Estimates, from a fitted model

Columns: ML-estimated static dielectric constant; ML-estimated T_m [K]
Rb6Hf2O7 is 9 1332
Zn6Sn3WO15 is 20 1652
Na3HfHO4 is 10 1204
NaSr2ReSe6 is 14 1115
ErSnTaO6 (Pbcn) is 18 2139
Ca4GdB3S10 is 11 1343
Ba8Cu3Br10O18 is 9 1053
AgInSWO8 is 11 1027
TiInO3 is 23 1640
EuTiNbO6 (Pnma) is 36 1945
Fe2Se4S11 is 8 566
Ce2BaS4 is 17 2062
Tl3SbSe3 is 34 624
Si0.2Ti0.8O2 is 26 1834
Gd2GaFeO6 is 24 1957
Sr2NiSi2O7 is 8 1960